Estimated by a model fitted to DFT

tetragonal Ta5Si3 (110)/orthorhombic LiC (011) interface by surrogate r2SCAN+rVV10 (remark: this method failed a lab check: work of separation) → work of separation 2.1 J/m²